Surrogate-model predictions

Crystal  Symmetry  Case  Method  Remark  Result
CSi  P63mc  vacancy-assisted diffusion of substitutional rhenium on silicon sites, 4H, singly positive  surrogate r²SCAN  -  migration barrier 5.45 eV
beta-Ga2O3  C2/m  As on Ga's site next to a vacancy of Ga  ML-predicted HSE06  shallow levels aren't counted  E(0/-) - E_VBM 1.54 eV
polar orthorhombic HfO2  Pca21  C(O)–S(O) complex  ML-estimated HSE06  -  pairing energy ((C(O)-S(O)) (q = +2) formed from C(O) (q = +2) + S(O) (q = 0), energy released on pairing) 1.72 eV
α-quartz O2Si  -  Br(O)–N(i) complex  surrogate HSE06  -  pairing energy ((Br(O)-N(i)) (q = -2) formed from Br(O) (q = -1) + N(i) (q = -1), energy released on pairing) -0.4 eV
cubic SZn  -  Fe(Zn)–Be(i) complex  estimated HSE06  -  pairing energy ((Fe(Zn)-Be(i)) (q = 0) formed from Fe(Zn) (q = 0) + Be(i) (q = 0), energy released on pairing) 0.56 eV
beta-Si3N4  P63/m  Be on Si's site next to Sn on Si's site  ML-predicted HSE06  -  pairing energy ((Be(Si)-Sn(Si)) (q = -1) formed from Be(Si) (q = -1) + Sn(Si) (q = 0), energy released on pairing) 0.21 eV
θ-Al2O3  -  F(O)–Na(i) complex  ML-predicted HSE06  -  pairing energy ((F(O)-Na(i)) (q = 0) formed from F(O) (q = -1) + Na(i) (q = +1), energy released on pairing) 1.43 eV
wurtzite ZnO  P63mc  Cu on Zn's site next to Ge on Zn's site  estimated HSE06  -  pairing energy (neutral pair from neutral constituents, energy released on pairing) 0.62 eV
InGaZnO4  P2/m  Hf on In's site next to Sc on Ga's site, an ordered alloy  ML-estimated HSE06  -  pairing energy (EF at the CBM, energy released on pairing) 0.12 eV
cadmium telluride (CdTe)  -  diffusion of interstitial scandium, triply positive  ML-predicted r²SCAN  -  migration barrier 0.99 eV
magnesium oxide (MgO)  -  Ba(Mg)–V(O) complex  surrogate HSE06  -  pairing energy ((Ba(Mg)-V(O)) (q = +1) formed from Ba(Mg) (q = 0) + V(O) (q = +1), energy released on pairing) 1.13 eV
gallium phosphide (GaP)  -  Ge(Ga)–Mn(i) complex  ML-predicted HSE06  shallow levels aren't counted  E(+/0) - E_VBM 1.82 eV